Estimated by a model fitted to DFT

According to surrogate r2SCAN+rVV10, I4/mmm Y2BiO2(101) on P-6m2 NbN(10-11) has a work of separation of 2.44 J/m².
According to surrogate r2SCAN+rVV10, cubic PtP2(110) on top of orthorhombic InI(010) has a work of separation of 0.84 J/m².
According to surrogate r2SCAN+rVV10, orthorhombic Ru2Si(100) on top of monoclinic LuTaO4(11-1) (remark: this method failed a lab check: work of separation) has a work of separation of 1.43 J/m².
At the surrogate r2SCAN+rVV10 level, hexagonal Mg(0001) on top of tetragonal MnPt(110) shows a work of separation of 2.79 J/m².
At the surrogate r2SCAN+rVV10 level, Hf(0001) on MgGa2O4(001) (spinel structure) (remark: this method failed a lab check: a work of adhesion's change between two substrates) shows a work of separation of 2.28 J/m².
According to surrogate r2SCAN+rVV10, R-3m B13C2(01-12) on P63/mmc V2GaC(0001) has a work of separation of 6.39 J/m².
According to surrogate r2SCAN+rVV10, P63/mmc K3Bi(10-10) on Fm-3m BaF2(110) has a work of separation of 0.29 J/m².
According to surrogate r2SCAN+rVV10, orthorhombic ZrPtGe(001) on top of hexagonal SrAg5(10-10) has a work of separation of 2.07 J/m².
According to surrogate r2SCAN+rVV10, I4/m Hf5Te4(100) on Pm-3m Cu3Au(100) has a work of separation of 1.58 J/m².
According to surrogate r2SCAN+rVV10, P-3m1 MgBe2N2(0001) on R-3 CaPtF6(01-12) has a work of separation of 0.88 J/m².
At the surrogate r2SCAN+rVV10 level, monoclinic Co2Al9(001) on top of hexagonal Hf(10-11) shows a work of separation of 3.82 J/m².
According to surrogate r2SCAN+rVV10, tetragonal CoPt(100) on top of cubic BP(100) (remark: this method failed a lab check: work of separation) has a work of separation of 4.05 J/m².
According to surrogate r2SCAN+rVV10, P63/mmc Zr(0001) on P63/mmc MoSe2(0001) (remark: this method failed a lab check: work of separation) has a work of separation of 2.28 J/m².
According to surrogate r2SCAN+rVV10, hexagonal NiAs(10-10) on top of cubic RbCaF3(110) (remark: this method failed a lab check: work of separation) has a work of separation of 0.37 J/m².
At the surrogate r2SCAN+rVV10 level, cubic SrCl2(111) on top of cubic CdS(100) shows a work of separation of 0.33 J/m².
At the surrogate r2SCAN+rVV10 level, Fm-3m Co2MnGa(111) on P63/mmc Mg(10-10) shows a work of separation of 2.97 J/m².